Surrogate-model predictions for real and hypothetical materials.

According to ML-r2SCAN+rVV10, a Cr(110) coating on B-ended Ta2B(001) (remark: this method failed a lab check) has a work of separation of 4.84 J/m².
At the ML-r2SCAN+rVV10 level, a W(110) coating on LaAlO3(11−20) (remark: this method failed a lab check) shows a work of separation of 1.88 J/m².
At the ML-r2SCAN+rVV10 level, the Ir(110)–HfSe2 monolayer interface shows a unrelaxed work of separation of 1.63 J/m².
At the ML-r²SCAN level, Sr2RhPd3Ge4 (P-4m2) shows a shear modulus of 34.2 GPa.
According to ML-r2SCAN+rVV10 with HSE06 band edges, the TaC(100)–WSSe monolayer (S side down) interface (remark: this method failed a lab check) has an electron barrier of 0.19 eV.
According to ML-RPBE, a (010)-oriented surface of Sc2GaAs (Cmcm) has an adsorption energy of H by RPBE of 0.26 eV.
According to ML-r2SCAN+rVV10, C14H10MnN6O4 (Cc) has an electron effective mass of 7.2 electron masses.
At the ML-r²SCAN level, Zr2BeB2C (R-3) shows a formation energy of -0.81 eV per atom.
At the ML-r2SCAN+rVV10 with HSE06 band edges level, the Tl(10-10)–antimonene monolayer interface (remark: this method failed a lab check) shows an electron barrier of 0.58 eV.
At the ML-r²SCAN level, CaMgPd4 (Fm-3m) shows a plasma frequency of 4.23 eV.
According to ML-r²SCAN, LiMgCuAl (Cmmm) has a bulk modulus of 65 GPa.
According to ML-r2SCAN with hybrid band edges, amorphous AlYO3 on monolayer MoSe2 (remark: a learned potential made the glass; this method failed a lab check) has an electron barrier of 2.61 eV.
According to ML-HSE06 with spin-orbit coupling where it matters, over all directions, ZnAl2GeN4 (I-42m) has an electron effective mass of 0.30 electron masses.
At the ML-r²SCAN level, InCu7SbTeS (P-3m1) (remark: without LO-TO splitting) shows a highest zone-center phonon of 313 cm⁻¹.
At the ML-r2SCAN+rVV10 level, bcc Nb(110) on top of cubic SnTe(100) (remark: this method failed a lab check) shows a work of separation of 2.36 J/m².
According to ML-r2SCAN+rVV10, LiSr3Tl (Pmmn) has a plasma frequency of 1.89 eV.
At the ML-r2SCAN+rVV10 with HSE06 band edges level, the tetragonal MoSi2(001)/orthorhombic CaBr2(100) interface (remark: this method failed a lab check) shows an electron barrier of 2.78 eV.
According to ML-r2SCAN+rVV10, an isolated Nb solute atom in Sb (R-3m) has a heat of solution from its element of 1.64 eV.
According to ML-r²SCAN, WNiGa2 (Amm2) has a bulk modulus of 186 GPa.
According to ML-r2SCAN+rVV10 with HSE06 band edges, P4132 Mo3Al2C(100) on P21/c SrBiO3(010) (remark: this method failed a lab check) has an electron barrier of -0.04 eV.
At the ML-r²SCAN level, a crystalline W3TiN4 electrode on HfO2 (remark: a learned potential made the glass) shows a unrelaxed work of separation of 2.39 J/m².
At the ML-RPBE level, a (001)-oriented surface of Co3In2 (I4/mmm) shows an adsorption energy of OH by RPBE of 0.31 eV.
At the ML-r²SCAN level, the (121) surface of Ta2V3B3 (Ibam) shows a work function of 4.40 eV.
According to ML-r²SCAN, a (001)-oriented surface of TiRhCu (Pnma) has a work function of 4.40 eV.